{"formula": "Cr2V8O3F28", "sg": "P-62m", "xc": "ML-HSE06", "predicted band gap [eV]": 1.8}